# Values estimated by a neural network

Ga8Ir in I4/mmm
functional: ML-DFT-r2SCAN
imaginary part of the interband dielectric function at 2 eV: 29.1

Al8Mn4Sc in Pmmm
functional: ML-DFT-r2SCAN
imaginary part of the interband dielectric function at 2 eV: 20.9

Ni2NaTe2Se in P21/m
functional: ML-r2SCAN+rVV10
imaginary part of the interband dielectric function at 2 eV: 12.0

Pt4Cu3Ga in Amm2
functional: ML-DFT-r2SCAN
imaginary part of the interband dielectric function at 2 eV: 18.5

Pt2Au8Ge in C2/m
functional: ML-DFT-r2SCAN
imaginary part of the interband dielectric function at 2 eV: 17.4

CaUGe4Pt4 in Pmmm
functional: ML-DFT-r2SCAN
imaginary part of the interband dielectric function at 2 eV: 16.2

Ag5Sr in P6/mmm
functional: ML-DFT-r2SCAN
imaginary part of the interband dielectric function at 2 eV: 5.18

LaPd6Sn in P4/mmm
functional: ML-DFT-r2SCAN
imaginary part of the interband dielectric function at 2 eV: 23.9